Machine-learning estimates for real and hypothetical materials

formula; symmetry; method; electron effective mass [m_e]
Zr2TiNi4Sb4; No. 121; ML-r2SCAN meta-GGA; 1.00
LiCrAlF6; Pca21; ML-r²SCAN+U; 18.0
Al2TiCl8; C2/c; ML-r²SCAN+U+rVV10; 32
CaHgMo2O8; No. 82; ML-r2SCAN meta-GGA; 1.19
C14H14OSe; No. 2; ML-r²SCAN+rVV10; 4.8
Fe(OH)Cl; P21/c; ML-r²SCAN+U; 14.7
AgZnAlF6; P-31c; ML-r2SCAN meta-GGA; 0.55
CaY2O4; No. 63; ML-r2SCAN meta-GGA; 0.75
KNa3Cu2As2; Pm; ML-r2SCAN meta-GGA; 0.29
CaPbMgWO6; No. 146; ML-r2SCAN meta-GGA; 1.88
RbInBr2F2; P4/mmm; ML-r2SCAN meta-GGA; 0.41
RbNaGeF6; P4/mmm; ML-r2SCAN meta-GGA; 0.66